Machine-learning estimates, not calculations

According to surrogate HSE06, the Sn–Si complex (Sn_Ga–Si_O) in β-Ga2O3 (remark: shallow levels aren't counted) has a (+5/+3) charge transition level below the CBM of 2.25 eV.